A machine-learned model estimated all of the following values to approximate the stated functional; they are not calculations or measurements. Some random noise has been added.

What does surrogate HSE06 give for the complex binding energy for neutral defects (isolated defects minus complex) of a Sb$_{B}$-Si$_{N}$ pair in cubic BN (F$\bar{4}$3m, No. 216)? 4.5 eV.
The surrogate r2SCAN+rVV10 separation energy per unit area (after relaxation, impurity kept on the side that minimizes the energy) for the Ni(111)-on-α-silicon nitride-type Si$_3$N$_4$(0001) interface carrying N at 5.8 atoms per nm² (remark: this method failed its lab check) is 1.8 J/m^2.
The segregation energy per atom (most stable interface position minus a position inside the semiconductor) obtained with surrogate r2SCAN for the TaPt$_3$/Si(110) heterointerface hosting Al on the Si sublattice (remark: an idealized interface) is about -1.7 eV.
In this work, the relaxed work of adhesion for a film of W(110) on NaF(001) with 2.4 atoms of B per square nanometre at the interface (remark: not checked against measurements) at the surrogate r2SCAN level is about 0.5 J/m^2.
The surrogate HSE06 functional places the interstitial trapping energy (energy before capture minus energy after, neutral charge states throughout) for a single N interstitial added to the dopant-decorated vacancy Sn4V in diamond-cubic Ge (Fd-3m, No. 227) at about 3.2 eV.
For Zr$_5$Ge$_3$ (Mn5Si3 type) on Ge(111) with a single O interstitial at the interface (remark: an idealized interface), the bulk-to-interface segregation energy expected from surrogate r2SCAN is -1.8 eV.
Applied to Lu$_3$Si$_5$ on Si(111) with substitutional C on the Si site at the interface (remark: an idealized interface), surrogate r2SCAN gives the minimum segregation energy (interface minus semiconductor interior, at the most favourable site) as about 0.0 eV.
Within the surrogate HSE06 approximation, the E_bind (energy cost of separating the pair) for neutral pair from neutral constituents for Ta_{i}–v_{S} in 2H-WS2 takes the value 2.72 eV.
In this work, the binding energy (positive if they attract) (between neutral defects) for a palladium interstitial neighboring a vanadium interstitial in rock-salt MgO at the surrogate HSE06 level is about 3.1 eV.
